According to ML-HSE06, double perovskite NaLa$_2$IrO$_6$ has a predicted band-gap energy of 1.53 eV. At the ML-G0W0 with spin-orbit coupling level, monoclinic YSb$_3$Se$_6$ in P2$_1$/m, #11 shows a predicted band-gap energy of 1.08 eV. At the ML-HSE06 level, Tl2Te2Se3 in C2/m shows a predicted band-gap energy of 0.50 eV. According to ML-HSE06, tetragonal Nb$_{10}$N$_{19}$ in P4$_2$/n, #86 has a predicted band-gap energy of 0.00 eV. According to ML-HSE06, C5H6N2O2 in Ibam has a predicted band-gap energy of 4.18 eV. According to ML-HSE06, triclinic C$_8$F$_6$EuNO$_8$ in P-1, #2 has a predicted band-gap energy of 2.42 eV. According to ML-G0W0 with spin-orbit coupling, tetragonal BaAg$_2$SiS$_4$ in I-42m, #121 has a predicted band-gap energy of 2.23 eV. At the ML-HSE06 level, monoclinic Ga(TeO$_3$)(OH) in P2$_1$/m, #11 shows a predicted band-gap energy of 4.79 eV.